| Compound | Method | Remark | Work of adhesion (W$_{ad}$) [J m-2] |
|---|---|---|---|
| bilayer HgBi2Te4 | ML-r2SCAN+rVV10 | this method failed a lab check | 0.327 |
| ZrTiTe$_4$ bilayer | ML-r2SCAN+rVV10 | this method failed a lab check | 0.343 |
| LaCl$_3$ bilayer | ML-r2SCAN+rVV10 | this method failed a lab check | 0.312 |
| Nb$_3$TeCl$_7$ bilayer | ML-r2SCAN+rVV10 | this method failed a lab check | 0.235 |
| bilayer Lu2CCl2 | ML-r2SCAN+rVV10 | this method failed a lab check | 0.236 |
| TaMn$_2$Te$_2$ bilayer | ML-r2SCAN+rVV10 | this method failed a lab check | 0.354 |
| AcAgP$_2$Se$_6$ bilayer | ML-r2SCAN+rVV10 | this method failed a lab check | 0.264 |
| TeO$_2$ bilayer | ML-r2SCAN+rVV10 | this method failed a lab check | 0.448 |
| Nb$_2$CuSe$_4$ bilayer | ML-r2SCAN+rVV10 | this method failed a lab check | 0.402 |
| bilayer SnP2Te4 | ML-r2SCAN+rVV10 | this method failed a lab check | 0.326 |
| ZnPSe$_3$ bilayer | ML-r2SCAN+rVV10 | this method failed a lab check | 0.260 |
| ICl$_3$ bilayer | ML-r2SCAN+rVV10 | this method failed a lab check | 0.221 |